Estimated by a model fitted to DFT

crystal	functional	work of separation [J/m²]
ScPt3(111)/MoC(10-10)	ML-r2SCAN+rVV10	4.09